crystal  space group  system  functional  result
Y6In8TePC2S3  C2/m  -  ML-DFT (r2SCAN)  predicted energy band gap 0.00 eV
Pr2Te4O11  C2/c  (110) surface  ML-DFT (r2SCAN)  specific surface energy 0.49 J/m^2